Calculated results with some random noise added

approximate hybrid DFT (HSE06) run on Al2O3 (space group C2/m, monoclinic), Ni interstitial migration, θ-phase, charge state 0 finished: barrier to migration in the [0 1 0] direction = 0.57 eV
approximate hybrid DFT (HSE06) run on BN (space group P63/mmc, hexagonal), Ta interstitial migration, hexagonal, charge state +2, unpaired electrons: 3 finished: 2D migration barrier in the (0 0 1) plane = 2.1 eV